Estimates for ideal, clean interfaces

[surrogate r2SCAN+rVV10] rhombohedral aluminum fluoride (01-12)/cubic cesium lead fluoride (110) interface: work of separation = 1.06 J m-2